Estimates, from a fitted model

Columns: ML-estimated volume per atom [Å³]; ML-estimated Debye temperature [K]; ML-estimated elastic modulus E [GPa]; ML-estimated shear modulus [GPa]; ML-estimated bulk modulus [GPa]
tetragonal BC6Br3F4 [I41/a] is 17.27 170 11.2 4.49 9.1
La5Al4Cl4 is 25.6 270 79 31.0 57
YAlTeO6 is 11.76 560 214 81 161
CBr3O9 is 14.96 220 27.5 11.0 18.1
YAl2Si0.4Ge1.6 is 20.5 340 98 38.1 80
orthorhombic HfMnO [Pnma] is 12.94 380 224 90 163
Al5V is 15.55 560 182 74 106
Nd3GeN is 23.1 270 116 46.0 85
orthorhombic CsEr2Ag3S5 [Cmcm] is 23.4 220 63 24.7 52
SrHoO3 is 15.04 380 148 59 117
Ca3Al6In4Sn3O24 is 12.30 490 154 59 134
Ba3InBi2O9 is 15.48 350 144 57 128
Pb6O7 is 19.22 170 45.2 17.9 30.0
monoclinic GaP5O14 [C2] is 12.88 440 64 26.9 37.7
HoSiNO2 is 12.87 490 189 74 142
LiH6C3SeO6 is 10.02 300 25.3 9.9 18.8
CaHg6H2SO4 is 18.00 150 36.3 13.8 37.2
La3Cu3Cl2 is 23.7 220 56 20.9 53
GdNb4Cu3O12 is 11.93 460 170 67 164
Sr5HP3 is 26.6 280 66 27.4 43.6
Te4As2SeCl12O2 is 27.7 150 17.1 6.7 12.5
orthorhombic K1.2Na0.8ZrO3 [Pnma] is 15.90 410 87 34.6 61
monoclinic CaIn4 [C2/m] is 26.6 170 41.1 15.3 42.1
As4Na3Pr3S16 is 23.7 250 40.0 15.8 32.9